Compound & Symmetry & Functional & Valence-band hole effective mass [m0] \\
\hline
double perovskite LiBa$_{2}$IO$_{6}$ & - & ML-r2SCAN & 2.58 \\
orthorhombic CsPdCl$_{3}$ & Ibam & ML-r²SCAN+rVV10 & 5.7 \\
GaRhPb4F14 & Aea2 & ML-r2SCAN & 17.4 \\
monoclinic Ba$_{2}$Sc$_{2}$Ge$_{4}$O$_{13}$ & P2$_{1}$/m & ML-r2SCAN & 9.4 \\